Within ML-DFT-r2SCAN, tetragonal zinc fluoride ZnF2 (P42/mnm, #136) (temperature: 300 K) is found to have a median heat-carrier lifetime of 4.08 ps.

Y6P4O12Mo3 (Fd-3m) (at 300 K) was studied in ML-DFT-r2SCAN, where its median heat-carrier lifetime equals 11.1 ps.

triclinic Ga2V3Sm3Se15O9 (P-1, #2) (temperature: 300 K) was studied in ML-DFT-r2SCAN, where its median heat-carrier lifetime equals 8.6 ps.

rhombohedral ordered GeTe0.75S0.25 (R3m, #160) (temperature: 300 K) was studied in ML-r²SCAN+rVV10, where its median heat-carrier lifetime equals 5.2 ps.